Surrogate-model predictions

{"formula": "hafnia", "sg": "Pca21", "case": "substitutional Se impurity at the O site neighboring a substitutional Si impurity at the Hf site", "xc": "ML-predicted hybrid DFT (HSE06)", "remark": "shallow levels aren't counted", "(+4/+2) defect level above the top of the valence band [eV]": 1.44}
{"formula": "zinc-blende ZnTe", "sg": "F-43m", "case": "Co diffusing interstitially, charge state +1", "xc": "estimated DFT (r2SCAN)", "migration barrier [eV]": 0.37}
{"formula": "low quartz (silicon dioxide)", "case": "substitutional Ge impurity at the Si site neighboring a substitutional Sb impurity at the Si site", "xc": "surrogate hybrid DFT (HSE06)", "remark": "shallow levels aren't counted", "(+1/-1) defect level above the top of the valence band [eV]": 4.62}
{"formula": "4H-silicon carbide", "case": "substitutional vanadium impurity at the C site neighboring a Mn interstitial", "xc": "ML-predicted hybrid DFT (HSE06)", "binding energy Eb (Fermi energy at the conduction band edge, energy cost of separating the pair) [eV]": 1.1}
{"formula": "bixbyite indium(III) oxide", "case": "substitutional Ge impurity at the In site neighboring a substitutional Se impurity at the O site", "xc": "ML-hybrid DFT (HSE06)", "remark": "shallow levels aren't counted", "(+3/+1) defect level above the top of the valence band [eV]": 1.03}
{"formula": "beta-Ga2O3", "sg": "C2/m", "case": "As on O's site next to interstitial N", "xc": "estimated hybrid DFT (HSE06)", "remark": "shallow levels aren't counted", "(+2/0) defect level above the top of the valence band [eV]": 2.4}
{"formula": "zinc-blende gallium(III) arsenide", "case": "substitutional Si impurity at the As site neighboring a substitutional Ta impurity at the Ga site", "xc": "ML-estimated hybrid DFT (HSE06)", "binding energy Eb (Si_As^-1 + Ta_Ga^+2 → (Si_As-Ta_Ga)^+1, energy cost of separating the pair) [eV]": 0.81}
{"formula": "monoclinic zirconium dioxide", "case": "substitutional Si impurity at the O site neighboring a Mn interstitial", "xc": "estimated hybrid DFT (HSE06)", "remark": "shallow levels aren't counted", "(-2/-3) defect level above the top of the valence band [eV]": 5.01}
{"formula": "zinc-blende ZnSe", "sg": "F-43m", "case": "Ge diffusing interstitially, charge state -2", "xc": "estimated DFT (r2SCAN)", "migration barrier [eV]": 1}
{"formula": "bulk 2H-tungsten disulphide", "sg": "P63/mmc", "case": "Ta diffusing interstitially, charge state +1", "xc": "surrogate DFT (r2SCAN)", "migration barrier [eV]": 1.43}
{"formula": "beta-silicon nitride", "case": "substitutional Sn impurity at the Si site neighboring a H interstitial", "xc": "surrogate hybrid DFT (HSE06)", "binding energy Eb (Sn_Si^0 + H_i^+1 → (Sn_Si-H_i)^+1, energy cost of separating the pair) [eV]": 0.1}
{"formula": "bixbyite yttria", "sg": "Ia-3", "case": "Mn diffusing interstitially, charge state +1", "xc": "ML-DFT (r2SCAN)", "migration barrier [eV]": 0.76}
{"formula": "corundum (aluminum oxide)", "case": "substitutional Cl impurity at the O site neighboring interstitial O", "xc": "ML-predicted hybrid DFT (HSE06)", "binding energy Eb (Cl_O^+1 + O_i^+2 → (Cl_O-O_i)^+3, energy cost of separating the pair) [eV]": -0.02}
{"formula": "rutile titania", "case": "substitutional Be impurity at the Ti site neighboring a substitutional Te impurity at the O site", "xc": "surrogate hybrid DFT (HSE06)", "binding energy Eb (Be_Ti^0 + Te_O^+6 → (Be_Ti-Te_O)^+6, energy cost of separating the pair) [eV]": 2.98}
{"formula": "wurtzite gallium(III) nitride", "case": "substitutional Sn impurity at the Ga site neighboring a substitutional Y impurity at the Ga site", "xc": "surrogate hybrid DFT (HSE06)", "binding energy Eb (neutral defects, energy cost of separating the pair) [eV]": -0.03}
{"formula": "rhombohedral LAO", "sg": "R-3c", "case": "substitutional Si impurity at the Al site neighboring a substitutional Ti impurity at the La site", "xc": "ML-predicted hybrid DFT (HSE06)", "binding energy Eb (Si_Al^+1 + Ti_La^0 → (Si_Al-Ti_La)^+1, energy cost of separating the pair) [eV]": 0.09}